Machine-learning estimates, not calculations

Crystal	Functional	Ideal work of separation [J/m2]
tetragonal W₂B(001) deposited on hexagonal Hf(0001)	ML-predicted r²SCAN+rVV10	5.33